Ca2VOF6 (Cc, monoclinic); ML-r²SCAN+U; estimated band-gap energy 1.9 eV